These calculated values have been blurred a little, so none is exact.

Approximate DFT-HSE06 predicts the dopant energy at the interface relative to that in bulk In0.25Ga0.75N for an interstitial copper atom at the interface of In0.25Ga0.75N grown on (0001)-oriented GaN (2.85×10¹⁴ per cm²) to be 0.09 eV.
If you need the dopant energy at the interface relative to that in bulk In0.5Al0.5P for the In0.5Al0.5P/In0.5Ga0.5P(001) heterojunction with an interfacial S_P defect (1.55×10¹⁴ per cm²), approximate DFT-HSE06 gives 0.00 eV.
Evaluating the dopant energy at the interface relative to that in bulk Si0.5Ge0.5 for an interstitial Na atom at the Si0.5Ge0.5-on-Si(110) interface (0.6×10¹⁴ per cm²) (remark: the alloy is an ordered stand-in) with approximate DFT-r2SCAN gives 0.06 eV.
Approximate DFT-HSE06 puts the solute segregation energy ΔE_seg referenced to a bulk-like site in Ge for an interfacial Pb_Ge or Pb_Si defect in the Ge/Si(001) heterostructure (1.69×10¹⁴ per cm²) at 0.0 eV.
For an interfacial Bi_Ge or Bi_Si defect in the Ge/Si(001) heterostructure (1.69×10¹⁴ per cm²), we find the approximate DFT-r2SCAN solute segregation energy ΔE_seg referenced to a bulk-like site in Ge to be -0.09 eV.
Method: approximate DFT-r2SCAN; property: dopant energy at the interface relative to that in bulk Si0.5Ge0.5; structure: Al in place of Ge or Si at the interface of Si0.5Ge0.5 on Si(001) (0.84×10¹⁴ per cm²) (remark: the alloy is an ordered stand-in); value: about 0.08 eV.
What does approximate DFT-r2SCAN give for the dopant energy at the interface relative to that in bulk In0.5Ga0.5P of the In0.5Al0.5P/In0.5Ga0.5P(001) heterojunction with an interfacial Bi_P defect (0.78×10¹⁴ per cm²)? about 0.1 eV.
Going by approximate DFT-HSE06, the dopant energy at the interface relative to that in bulk In0.25Ga0.75As for the In0.25Ga0.75As/GaAs(001) heterojunction with an interfacial S_As defect (1.56×10¹⁴ per cm²) should be about 0.1 eV.
Our approximate DFT-r2SCAN estimate of the dopant energy at the interface relative to that in bulk GaAs for an interstitial fluorine atom at the interface of Al0.5Ga0.5As grown on (001)-oriented GaAs (1.56×10¹⁴ per cm²) is -0.84 eV.
System: P in place of Ge or Si at the interface of Ge on Si(110) (0.8×10¹⁴ per cm²); functional: approximate DFT-r2SCAN; solute segregation energy ΔE_seg referenced to a bulk-like site in Si: 0.1 eV.
The approximate DFT-r2SCAN data give the dopant energy at the interface relative to that in bulk GaAs for the Al0.5Ga0.5As/GaAs(001) heterojunction with an interfacial O_As defect (1.56×10¹⁴ per cm²) as about -1.05 eV.
Entry for Si_Ga or Si_In at the In0.5Ga0.5P/GaAs(001) interface (0.78×10¹⁴ per cm²): approximate DFT-r2SCAN dopant energy at the interface relative to that in bulk GaAs = about -0.1 eV.
Evaluating the solute segregation energy ΔE_seg referenced to a bulk-like site in Si for an interfacial Pb_Ge or Pb_Si defect in the Ge/Si(001) heterostructure (0.84×10¹⁴ per cm²) with approximate DFT-r2SCAN gives -0.12 eV.
The approximate DFT-HSE06 prediction for the dopant energy at the interface relative to that in bulk GaAs of Be_Ga or Be_In at the In0.25Ga0.75As/GaAs(001) interface (1.56×10¹⁴ per cm²) is -0.09 eV.
